Cd16FeSi15N32 (F222) was studied in ML-DFT-HSE06, where its predicted E_gap equals 1.33 eV.
The (310) surface of NaAuGe (Pnma) was studied in ML-r2SCAN+rVV10, where its WF equals 3.58 eV.
Within ML-r2SCAN+rVV10, a-B0.72W0.28O1.92 (remark: a learned potential made the glass) is found to have an elastic modulus of 33.2 GPa.
Within ML-r2SCAN+rVV10, a-Al0.48Mg0.24Y0.16In0.12O1.38 (remark: a learned potential made the glass) is found to have a formation energy of -3.07 eV atom⁻¹.
The (105) surface of Y2As (I4/mmm) was studied in ML-r2SCAN+rVV10, where its specific surface energy equals 1.20 J/m².
MnCo2Zn6 (#12) was studied in ML-DFT-r2SCAN, where its free-carrier plasma frequency equals 4.40 eV.
Fm-3m Al(100) on Cm InGa3N4(010) [wurtzite (11-20)] was studied in ML-r2SCAN+rVV10 with HSE06 band edges (remark: this method failed a lab check), where its n-type Schottky barrier equals 0.07 eV.
Y2Lu2Tl2Se3O4 (#198) was studied in ML-DFT-HSE06, where its high-frequency relative permittivity equals 6.22.